Output of a DFT surrogate for possibly hypothetical materials.

Sc2SiTe (10-14) (R-3m) / an ML model of the study of adsorption in HSE06 (starting from r²SCAN+rVV10's structures) / Ead of S using HSE06 -1.65 eV
V2WMo2Sb4 (C2/m), (101) surface / ML-RPBE / RPBE-calculated adsorption energy E_ads for CO -1.37 eV
AuNb6Re (011) (Pnma) / an ML model of the study of adsorption in HSE06 (starting from r²SCAN's structures) / Ead of O using HSE06 -2.46 eV
ThGeS4 (I41/a), (101) surface / an ML model of the study of adsorption in HSE06 (starting from r²SCAN's structures) / Ead of O using HSE06 1.25 eV
Ba2Ti3Ga3Sn4Sb7 (P21/c), (100) surface / ML-RPBE / Ead of S using RPBE -1.07 eV
CoFe7Zr4 (20-21) (P-3m1) / an ML model of the study of adsorption in HSE06 (starting from r²SCAN's structures) / Ead of H using HSE06 -1.03 eV
Fe5Ir4 (100) (Imm2) / ML-r2SCAN meta-GGA / DFT-r2SCAN adsorption energy of atomic fluorine -0.81 eV
C9GeInMo6Ta6W4 (001) (Cm) / an ML model of the study of adsorption in HSE06 (starting from r²SCAN's structures) / Ead of C using HSE06 3.02 eV